Estimated by a model fitted to DFT

{"formula": "Pnma TiB(001) on Pmn21 AgCu2PS4(010)", "xc": "ML-estimated r²SCAN+rVV10", "remark": "this method failed a lab check: work of separation", "work of separation W_sep [J/m²]": 2.47}
{"formula": "Fm-3m VH2(111) on I4/mcm Nb5Ge3(101)", "xc": "ML-estimated r²SCAN+rVV10", "work of separation W_sep [J/m²]": 2.78}
{"formula": "Pd₂B(101)/ZrW₂(100)", "xc": "ML-estimated r²SCAN+rVV10", "work of separation W_sep [J/m²]": 4.58}
{"formula": "tetragonal lead titanate (100)/K₂MgH₄(001)", "xc": "ML-estimated r²SCAN+rVV10", "work of separation W_sep [J/m²]": 1.66}
{"formula": "MgBe₂N₂(0001)/tin monosulfide (100)", "xc": "ML-estimated r²SCAN+rVV10", "work of separation W_sep [J/m²]": 0.36}
{"formula": "Cu₃Al(100)/ScAlN₂(010) [wurtzite (10-10)]", "xc": "ML-estimated r²SCAN+rVV10", "remark": "this method failed a lab check: work of separation", "work of separation W_sep [J/m²]": 2.21}
{"formula": "tantalum diarsenide (201̄)/niobium monoboride (010)", "xc": "ML-estimated r²SCAN+rVV10", "work of separation W_sep [J/m²]": 3.61}
{"formula": "Nb₃Au(100)/Hf₂Te(001)", "xc": "ML-estimated r²SCAN+rVV10", "work of separation W_sep [J/m²]": 2.16}
{"formula": "lanthanum monotelluride (100)/yttrium orthosilicate (101̄)", "xc": "ML-estimated r²SCAN+rVV10", "remark": "this method failed a lab check: work of separation", "work of separation W_sep [J/m²]": 1.19}
{"formula": "film of scandium(0001) on zinc gallate (001) (spinel type)", "xc": "ML-estimated r²SCAN+rVV10", "remark": "this method failed a lab check: a work of adhesion's change between two substrates", "work of separation W_sep [J/m²]": 3.22}
{"formula": "scandium diboride (112̄0)/beryllium sulfide (100)", "xc": "ML-estimated r²SCAN+rVV10", "remark": "this method failed a lab check: work of separation", "work of separation W_sep [J/m²]": 1.71}
{"formula": "rubidium selenide (110)/yttrium scandate (001)", "xc": "ML-estimated r²SCAN+rVV10", "work of separation W_sep [J/m²]": 0.88}
{"formula": "Ba₃SnO(100)/orthorhombic barium titanate (100)", "xc": "ML-estimated r²SCAN+rVV10", "remark": "this method failed a lab check: work of separation", "work of separation W_sep [J/m²]": 2.75}
{"formula": "Ag₃PSe₄(010)/cesium azide (100)", "xc": "ML-estimated r²SCAN+rVV10", "work of separation W_sep [J/m²]": 0.35}
{"formula": "film of niobium(110) on tantalum nitride (101̄1) (ε-TaN structure)", "xc": "ML-estimated r²SCAN+rVV10", "remark": "this method has passed no lab check, and failed one on pairs that react", "work of separation W_sep [J/m²]": 4.09}
{"formula": "Fe(110) on Ta2C(01−11) (anti-CdI2 structure)", "xc": "ML-estimated r²SCAN+rVV10", "remark": "this method has passed no lab check, and failed one on pairs that react", "work of separation W_sep [J/m²]": 4.34}